Formula & Functional & Remark & Valence band offset of MgS0.8125Se0.1875 with respect to ZnSe [eV] \\
\hline
MgS0.8125Se0.1875/ZnSe on MgS(001) & ML-HSE06 with spin–orbit coupling & this method failed a lab check & -1.36 \\